Predictions of a model fitted to DFT for materials that may not exist.

ML-r2SCAN with HSE06 band edges gives a substitutional fluorine impurity at the sulfur site (FS) in La₂SnS₅ (Pbam) (remark: further charges may be stable) a (0/+) CTL above the VBM of 0.53 eV.